Approximate values: calculated results with some random noise added.

Property: trap depth Ec − Et (5+/2+); system: N on O's site next to P on Si's site in HfSiO4 (I41/amd) (remark: N_O–P_Si(+5) may not be converged); approximate DFT-HSE06 value: about 7.13 eV.
The value we adopt for the approximate DFT-r2SCAN metastable trap level Et − Ev (2-/3-) of the magnesium-scandium pair (Mg_Hf–Sc_Hf) in HfZrO4 (Pc, alloy in an ordered configuration) is 0.31 eV.
In the case of Zr migration by the vacancy mechanism in Ti (P63/mmc, hcp, on Ti's site, paired with a vacancy of Ti), the energy of the highest saddle point for an impurity jump from approximate DFT-r2SCAN is about 0.1 eV.
Approximate DFT-HSE06 predicts the interface segregation energy E_seg with respect to bulk Ge for Br as an interstitial at the interface of Si0.5Ge0.5 on Ge(001) (1.55×10¹⁴ per cm²) (remark: the alloy is an ordered stand-in) to be about -0.04 eV.
The approximate r²SCAN with HSE06 band edges functional places the hole Schottky barrier for the indium arsenide (100)–rhenium interface (remark: this method failed a lab check: a barrier's change between two contacts on one III–V crystal; this method failed a lab check: a barrier's change between two nitrides or other such compounds on Si or Ge) at 0.40 eV.
If approximate DFT-r2SCAN is used for iron interstitial migration in hexagonal BN (P63/mmc, net charge 0, unpaired electrons: 2), the resulting barrier to migration along the (0 0 1) plane is 0.47 eV.
Q: What is the approximate DFT-r2SCAN upper bound for the barrier height of long-range 3-D migration for indium interstitial migration in rutile SnO2 (P42/mnm, triply positive)? A: 1.27 eV.
The predicted trap level Et − Ev (2+/+) for the aluminum-fluorine pair (Al_Hf–F_O) in baddeleyite-type HfO2 (remark: the host may rearrange around Al_Hf–F_O(+2)), using approximate DFT-HSE06, is about 0.4 eV.
Applied to the strontium-hydrogen pair (Sr_Hf–H_i) in HfZrO4 (Pc, alloy in an ordered configuration), approximate DFT-HSE06 gives the metastable acceptor ionization energy (0/-) as about 1.3 eV.
Entry for Ga on Al's site next to interstitial N in wurtzite AlN (P63mc): approximate PBE0 trap level Et − Ev (+/0) = about 2.72 eV.
Here the barrier to long-range migration in three dimensions for sulfur interstitial migration in zincblende BAs (F-43m, net charge 0) is given by approximate DFT-r2SCAN as 1.15 eV.
The short answer is that the approximate DFT-r2SCAN change in the band offsets of Al0.25Ga0.75N relative to GaN for the Al0.25Ga0.75N/GaN(0001) heterostructure with an interfacial N atom replaced by P (at a coverage of 0.71 × 10¹⁴ atoms cm⁻²) is about -0.05 eV.
